Surrogate-model predictions

- film of Pm-3m NdCd(110) on C2/c MgGeO3(110): ML-predicted r²SCAN+rVV10 (remark: this method failed a lab check: work of separation) separation work 1.45 J/m^2
- film of P-62m Pd2Ge(11-21) on P-62m Pd2Si(11-21): ML-predicted r²SCAN+rVV10 separation work 3.07 J/m^2